Rough figures, taken from calculations and perturbed at random

h-BN (P63/mmc), B on N's site next to B on N's site | approximate HSE06 | ε(0/-1) above the valence band maximum: 3.31 eV